A machine-learned model estimated all of the following values to approximate the stated functional; they are not calculations or measurements. Some random noise has been added.

The ML-r2SCAN+rVV10 data give the impurity-modified work of separation for the Sb(0001)/B-terminated ZrB2(0001) boundary decorated with 4.8e14 atoms/cm² of O (remark: this method has passed no lab check, and failed one on pairs that react) as about 0.9 J/m2.
Note that the ML-r2SCAN minimum segregation energy (interface minus semiconductor interior, at the most favourable site) for interstitial Cr located at the Ge(110)/Mo3Ge boundary (remark: an idealized interface) is -2.8 eV.
For an O_Ge-Co_i pair in diamond-cubic germanium, the pair binding energy for neutral pair from neutral constituents (isolated defects minus complex) expected from ML-HSE06 is about 2.4 eV.
The ML-r2SCAN number for the interface segregation energy of Se on a host lattice site at the buried interface of HfZn2-covered Si(110) (remark: an idealized interface) is -2.26 eV.
The predicted separation energy per unit area (after relaxation, impurity kept on the side that minimizes the energy) for a layer of RuAl(110) on a substrate of NiGe(011) with 12.6 atoms of Si per square nanometre sandwiched between them (remark: this method has passed no lab check, and failed one on pairs that react), using ML-r2SCAN+rVV10, is 2.18 J/m2.
Our ML-HSE06 estimate of the binding energy (positive if they attract) (between neutral defects) for a defect pair of a vanadium interstitial and a missing cadmium atom in zincblende CdTe (F-43m) is 4.05 eV.
The table lists the ML-r2SCAN segregation energy (negative when the best interface site is more stable than a site inside the semiconductor) for the Cu interstitial at the interface of amorphous Ti0.8B0.2O1.63N0.18 on SiGe(001) (remark: an idealized interface; a learned potential made the glass) as about -0.27 eV.
We report the ML-r2SCAN segregation energy (final minus initial energy as the dopant leaves the semiconductor interior for the best interface site) for substitutional B on the Si site located at the Si(110)/Ti2Pd boundary (remark: an idealized interface) as -1.11 eV.
This section concerns Zr at an interstitial site at the interface of TaNi2 (relaxed from COD 1522278) on Si(111) (remark: an idealized interface), whose segregation energy (best interface site versus semiconductor bulk, negative values favour pile-up) in ML-r2SCAN is -2.1 eV.
The binding energy (positive if they attract) (between neutral defects) that ML-HSE06 assigns to a pair made of a substitutional Na impurity at the Sn site and an Au interstitial in tetragonal tin(II) oxide is 0.4 eV.
Turning to the V3Ge/SiGe(110) interface with substitutional P (remark: an idealized interface), the ML-r2SCAN segregation energy (best interface site versus semiconductor bulk, negative values favour pile-up) amounts to -1.61 eV.
Note that the ML-HSE06 attachment energy (one extra neutral interstitial joining a neutral cluster, positive if bound) for the defect in diamond-cubic germanium (Fd-3m) made by adding an extra S atom between lattice sites to a complex of one vacancy and four C on adjoining lattice sites is 3.0 eV.
Result for an interstitial Ti atom where Rh2Sb meets Si(110) (remark: an idealized interface), ML-r2SCAN level, interfacial segregation energy: -2.6 eV.
In this work, the segregation energy (final minus initial energy as the dopant leaves the semiconductor interior for the best interface site) for an interface between NiSi and SiGe(110) containing the P-on-Si substitution (remark: an idealized interface) at the ML-r2SCAN level is -1.0 eV.
